## Ba4As2Se [Pbam, orthorhombic]
ML-r2SCAN results
mh*: 1.27 m_0

## WTi2O6 [P21/m, monoclinic]
ML-r²SCAN+U results
mh*: 2.53 m_0

## In2Ga2SiS3 [P1]
ML-HSE06 with spin-orbit coupling where it matters, averaged at 300 K, over all directions results
average hole effective mass (HSE06): 0.54 m_0

## RbTlAg4Os2Cl16 [P-1]
ML-r²SCAN+rVV10 results
mh*: 3.8 m_0

## MnNa6Se4 [P63mc, hexagonal]
ML-r2SCAN results
mh*: 3.7 m_0

## Rb6Te2O9 [C2/c, monoclinic]
ML-r2SCAN results
mh*: 19.9 m_0

## C8H7BF3K [Pca21, orthorhombic]
ML-r²SCAN+rVV10 results
mh*: 6.9 m_0

## C9H16FNO5 [P-1, triclinic]
ML-r²SCAN+rVV10 results
mh*: 12.8 m_0

## Al2CoTeO8 [Cmmm, orthorhombic]
ML-r²SCAN+U results
mh*: 1.70 m_0

## C12H11K3O [P2/c]
ML-r²SCAN+rVV10 results
mh*: 6.8 m_0

## MgCo4CuW2O12 [P-3m1]
ML-r²SCAN+U results
mh*: 8.2 m_0

## Ta2ZrO7 [Cm, monoclinic]
ML-r²SCAN+rVV10 results
mh*: 3.3 m_0

## Ba21Si7H6C33N4 [I-4, tetragonal]
ML-r2SCAN results
mh*: 2.02 m_0

## Cr2CaO7 [P21, monoclinic]
ML-r2SCAN results
mh*: 22.8 m_0

## Al3Y2RbTe2S5 [P1, triclinic]
ML-r²SCAN+rVV10 results
mh*: 1.39 m_0

## MgSr2SbAs [Cmc21, orthorhombic]
ML-r²SCAN+rVV10 results
mh*: 0.58 m_0

## RbAg2CrCl6 [R-3]
ML-r²SCAN+rVV10 results
mh*: 6.8 m_0

## SnNiCs2F8 [C2/c, monoclinic]
ML-r²SCAN+U results
mh*: 25.6 m_0

## RuNaO4 [I41/a, tetragonal]
ML-r2SCAN results
mh*: 10.9 m_0

## Ca2H12C13N8O7 [R3, rhombohedral]
ML-HSE06 with spin-orbit coupling where it matters, averaged at 300 K, over all directions results
average hole effective mass (HSE06): 9.6 m_0

## Sb6MnO10 [R-3m]
ML-r²SCAN+rVV10 results
mh*: 10.5 m_0

## SnTi15O32 [P-4m2, tetragonal]
ML-r2SCAN results
mh*: 4.0 m_0

## C4I11ClSi [Pna21, orthorhombic]
ML-r²SCAN+rVV10 results
mh*: 3.6 m_0

## Ga2Se2S [Cc, monoclinic]
ML-r²SCAN+rVV10 results
mh*: 1.05 m_0